formula & space group & system & theory & remark & result \\
\hline
Zr₃GeN₄ & Pm3̄m, No. 221 & vacancy-mediated N self-diffusion, path: the easiest & ML-r2SCAN on a learned potential's paths & - & diffusion barrier 1.5 eV \\
InₓGa₁₋ₓAs (x = 0.1875)/AlP heterojunction grown on GaAs₀.₁₈₇₅P₀.₈₁₂₅(001) & - & - & ML-HSE06 with spin–orbit coupling & this method failed a lab check & conduction band lineup (AlP measured from In₀.₁₈₇₅Ga₀.₈₁₂₅As) -0.3 eV \\
Ru₇B₃(112̄0) on top of Si₂N₂O(110) & - & - & ML-r2SCAN+rVV10 with HSE06 band edges & this method failed a lab check & Schottky barrier to the conduction band 4.1 eV \\
Te₄Sb₃S₅ & R3, No. 146 & - & ML-DFT-r2SCAN & - & bulk elastic modulus 17 GPa \\
In₂AsP(110) covered by Ti₂Zr₃ & - & - & ML-r2SCAN with HSE06 band edges & this method failed a lab check & Schottky barrier to the conduction band 0.0 eV \\
Li4CaAs2 & R-3m & - & ML-DFT-r2SCAN & - & E_f -1.0 eV per atom \\
La₃Ir₂O & C2/c, No. 15 & - & ML-DFT-r2SCAN & - & plasma energy ħω_p 2.1 eV \\
Mn₃Fe₄Cu₂SbO₁₅ & C2/m, No. 12 & - & ML-r2SCAN+U & - & effective mass of electrons 3 mₑ \\